compound  symmetry  system  theory  remark  E(0/-) - E_VBM [eV]
CaSiO3 (monocalcium silicate)  P2_1/c  Li at the Ca position  ML-HSE06  further charges may be stable  1.04
Rb2PdTeS  Imm2  N at the S position  ML-HSE06  further charges may be stable  1.55
RbAgSe2  P4/mbm  Se on Ag's site  ML-r2SCAN with HSE06 band edges  further charges may be stable  0.88
SrGa(BO3)F2  P63/m  Eu on Ga's site  ML-DD-RSH-CAM  further charges may be stable  6.65
Mg2TaN3  C2/m  W at the Ta position  ML-HSE06  further charges may be stable  2.14
LaZn3P3  P6_3/mmc  P-on-La antisite  ML-HSE06  further charges may be stable  0.74
BaMoO3(SeO3)  P2_1/c  N at the O position  ML-r2SCAN with HSE06 band edges  further charges may be stable  1.99
ZnInAlO4  Cmcm  Li at the Zn position  ML-DD-RSH-CAM  further charges may be stable  2.23
Lu2WO6  P2_12_12_1  interstitial H atom  ML-HSE06  further charges may be stable  4.60
ZnSnO3 (zinc tin trioxide)  R3c  Ga at the Sn position  ML-r2SCAN with HSE06 band edges  further charges may be stable  0.95
ordered Hg0.5Zn0.5S  P-4m2  N at the S position  ML-HSE06  further charges may be stable  0.37
Ba2GeTe2Se2  P2_1/m  Sb at the Ge position  ML-HSE06  further charges may be stable  0.85
MgZn2Se3  Cc  Cu at the Mg position  ML-r2SCAN with HSE06 band edges  further charges may be stable  1.25
BeAg2GeWSe7  P-1  vacancy on the Ag sublattice  ML-r2SCAN+rVV10 with HSE06 band edges  further charges may be stable  0.20
YBiSe3  P2_1/m  vanadium at the Bi position  ML-DD-RSH-CAM  further charges may be stable  1.09
CaMg3SiN4  I41/a  Cr on Mg's site  ML-r2SCAN with HSE06 band edges  further charges may be stable  3.30
Cu6Zn3As4S12  R3  N on S's site  ML-DD-RSH-CAM  further charges may be stable  0.57
ScBiTe3  Pnma  Zr at the Sc position  ML-DD-RSH-CAM  further charges may be stable  1.26
CdIn2GeP4  I-4  C at the P position  ML-HSE06  further charges may be stable  0.04
Mg2HfO4  C2/m  Li on Mg's site  ML-DD-RSH-CAM  further charges may be stable  2.29
MgHf2O5  Cmcm  Fe at the Mg position  ML-r2SCAN with HSE06 band edges  further charges may be stable  5.47
K2LiAlAs2  Cmce  Ti at the Al position  ML-HSE06  further charges may be stable  1.83
BeCuSbOSe2  P2_1/m  vacancy on the Cu sublattice  ML-r2SCAN with HSE06 band edges  further charges may be stable  0.01
Sr2Zr3O8  C2/m  Hf at the Zr position  ML-HSE06  further charges may be stable  5.51
Rb4H2BrCl  P2/m  vacancy on the Cl sublattice  ML-HSE06  further charges may be stable  4.32
ordered Ga0.75Al0.25Sb  P-43m  Fe at the Sb position  ML-HSE06  further charges may be stable  0.07
LaBi3Se6  P2_1/m  Fe at the La position  ML-HSE06  further charges may be stable  0.15
InGeS3  P-31m  vacancy on the Ge sublattice  ML-HSE06  further charges may be stable  1.57
Zn2GeSiN4  I-4  Li at the Zn position  ML-DD-RSH-CAM  further charges may be stable  1.07
Ba4PdTi2O10  R3m  vacancy on the Ti sublattice  ML-r2SCAN with HSE06 band edges  further charges may be stable  1.17
Mn2BeSbSe4  I-42m  Li on Be's site  ML-HSE06  further charges may be stable  0.11
Ba3NaTbAgBr9  R3  vacancy on the Na sublattice  ML-r2SCAN+rVV10 with HSE06 band edges  further charges may be stable; 4f levels left out  0.94